Estimated by a model fitted to DFT

Crystal	Theory	Work per unit area to separate the interface into two free surfaces [J/m²]
hexagonal sodium peroxide (10-10)/rhombohedral nickel titanate (0001)	surrogate r2SCAN+rVV10	1.89
cubic YNi2(100)/tetragonal indium(001)	surrogate r2SCAN+rVV10	2.48